Machine-learning estimates, not calculations

Within estimated HSE06, a nitrogen–aluminum defect pair ($\mathrm{N_{C}}$–$\mathrm{Al_{Si}}$) in 4H-carborundum is found to have a binding energy of the complex for Fermi level at the conduction band minimum (isolated defects minus complex) of 0.96 eV.